Machine-learning estimates, not calculations

formula	symmetry	system	method	result
wurtzite BeO	P63mc	La on Be's site next to S on O's site	ML-predicted hybrid DFT (HSE06)	binding energy of the complex for neutral pair from neutral constituents (> 0 is attractive) 1.13 eV
C	Fd-3m	B on C's site next to Ni on C's site	ML-predicted hybrid DFT (HSE06)	binding energy of the complex for B<sub>C</sub><sup>-</sup> + Ni<sub>C</sub><sup>+</sup> + h⁺ ⇌ (B<sub>C</sub>–Ni<sub>C</sub>)<sup>+</sup> (> 0 is attractive) 2.51 eV
rutile SnO<sub>2</sub>	-	W<sub>Sn</sub>–Cr<sub>i</sub> center	ML-hybrid DFT (HSE06)	binding energy of the complex for W<sub>Sn</sub><sup>+</sup> + Cr<sub>i</sub><sup>2+</sup> ⇌ (W<sub>Sn</sub>–Cr<sub>i</sub>)<sup>3+</sup> (> 0 is attractive) -0.35 eV
tetragonal SnO	-	Ge interstitial migration, +2 charge state	ML-DFT (r2SCAN)	migration barrier 0.98 eV